Estimated by a model fitted to DFT

formula  theory  remark  work of separation [J/m²]
P4/mmm CoPt(001) on F-43m GaP(110)  ML-predicted r²SCAN+rVV10  this method failed a lab check: work of separation  3.28